Approximate values: calculated results with some random noise added.

In this work, the segregation energy normalized by the number of defects for a Σ11(113) grain boundary in Cu with Si in hole 1 at the approximate r²SCAN level is about 0.1 eV.
The approximate r2SCAN (VASP, on a learned potential's structure, coarse mesh) result for the segregation energy normalized by the number of defects of the Ru grain boundary on (10-13) with interstitial hole 1 occupied by C is about -1.03 eV.
Approximate r2SCAN (Ansatz, grain ang: 13, mesh ang: 32, relaxed ang: 9) predicts the segregation energy normalized by the number of defects for a Σ27(115) grain boundary in Co with O in hole 1 to be -0.99 eV.
If you need the segregation energy normalized by the number of defects for the Ir Σ13(134) GB with interstitial C (site 3), substitutional F (expanded site) and substitutional N (compressed site), approximate r2SCAN (Ansatz, on a learned potential's structure, grain ang: 11.5, mesh ang: 24, relaxed ang: 8.5) gives -1.62 eV.
With the approximate r²SCAN functional, the segregation energy normalized by the number of defects for the Co Σ5(310) grain boundary with B at interstitial site 1 works out to -2.0 eV.
In approximate r2SCAN (Ansatz, on a learned potential's structure, grain ang: 14, mesh ang: 32), the segregation energy normalized by the number of defects associated with a Σ13(320) grain boundary in Mo with its roomy atom taken out and its tight atom taken out is -1.70 eV.
Applied to the C-doped Cu Σ13(510) grain boundary (configuration 2, tight substitutional site), approximate r2SCAN (Ansatz, on a learned potential's structure, coarse mesh) gives the segregation energy normalized by the number of defects as about -0.83 eV.
Property: segregation energy normalized by the number of defects; system: a Σ5(210) grain boundary in Cu with its roomy atom taken out, in a 2-fold cell; approximate LDA (VASP, on a learned potential's structure) value: 0.28 eV.
The approximate LDA (VASP, mesh ang: 32) functional places the segregation energy normalized by the number of defects for a Σ27(115) CSL boundary in cobalt with an interstitial O atom in void 1 at -0.20 eV.
Next is Cu Σ11(113) with C_i at GB site 1, C_Cu at the loose site and S_Cu at the tight site (cell ×5), where approximate r²SCAN puts the segregation energy normalized by the number of defects at about -0.8 eV.
Next is the Mo Σ13(510) GB with co-segregated interstitial O (site 1) and interstitial C (site 3), where approximate r²SCAN puts the segregation energy normalized by the number of defects at -1.5 eV.
With exchange and correlation described by approximate r²SCAN, the segregation energy normalized by the number of defects for a Σ = 13 (510) copper grain boundary with O inserted into interstice 2 is about -1.5 eV.
